Estimates for ideal, clean interfaces

Compound	Theory	Remark	Work of separation W_sep [J m-2]
NaCl-type InTe(111)/trigonal ThCu2P2(10-11)	ML-r²SCAN+rVV10	this method failed a lab check: work of separation	0.7
Pnma GeSe(100) on P4/nmm WO3(001)	ML-r²SCAN+rVV10	-	0.3
cubic NbC(100)/β-BiF3(010)	ML-r²SCAN+rVV10	this method failed a lab check: work of separation	0.8
orthorhombic Au2O3(100)/trigonal Tm2O2S(0001)	ML-r²SCAN+rVV10	-	1.5
Zr(0001)/Re-terminated rhenium diboride-structured ReB2(0001)	ML-r²SCAN+rVV10	this method has passed no lab check, and failed one on pairs that react	4.8
hexagonal ZrNi3(0001)/cubic PbTe(111)	ML-r²SCAN+rVV10	this method failed a lab check: work of separation	1.9
bct In(001)/cubic RuSe2(100)	ML-r²SCAN+rVV10	this method failed a lab check: work of separation	1.3
cubic ZrC(100)/orthorhombic Ca2SnO4(101)	ML-r²SCAN+rVV10	this method failed a lab check: work of separation	1.3
orthorhombic Y3Ge5(001)/B1 LiH(100)	ML-r²SCAN+rVV10	this method failed a lab check: work of separation	0.7
tetragonal TiAl(101)/rhombohedral BiI3(0001)	ML-r²SCAN+rVV10	this method failed a lab check: work of separation	0.9
La(001) on B-ended TaB2(0001) (aluminium diboride structure)	ML-r²SCAN+rVV10	this method has passed no lab check, and failed one on pairs that react	3.7
Pm-3n V3Ge(111) on P213 PtAl(111)	ML-r²SCAN+rVV10	-	4.8
tetragonal CuAu(001)/tetragonal CdSnAs2(110)	ML-r²SCAN+rVV10	this method failed a lab check: work of separation	2
hexagonal Hf(10-11)/β-DyH2(111)	ML-r²SCAN+rVV10	-	2.1
R-3c LaAlO3(11-20) on Cc Cu2SiS3(010)	ML-r²SCAN+rVV10	-	1.4
B1 ErAs(100)/FeB-type TiB(001)	ML-r²SCAN+rVV10	-	2.1
cubic ZrO2(111)/orthorhombic perovskite BaPbO3(110)	ML-r²SCAN+rVV10	-	0.9
Cr(110)/wurtzite-structured BeO(11−20)	ML-r²SCAN+rVV10	this method failed a lab check: a work of adhesion's change between two substrates	1.2
trigonal Se(10-10)/trigonal TiS2(0001)	ML-r²SCAN+rVV10	-	0.3
Fe2P-type Pd2Si(11-21)/cubic ScS(100)	ML-r²SCAN+rVV10	-	1.6
hexagonal Sr(10-10)/tetragonal Fe2B(101)	ML-r²SCAN+rVV10	-	2
α-Ti2Se(110)/α-Tl(0001)	ML-r²SCAN+rVV10	-	1.8
Tl(0001)/Ti-terminated orthorhombic perovskite-structured CaTiO3(010)	ML-r²SCAN+rVV10	this method failed a lab check: a work of adhesion's change between two substrates	0.6
La(111)/wolframite-structured InTaO4(010)	ML-r²SCAN+rVV10	this method failed a lab check: a work of adhesion's change between two substrates	2.8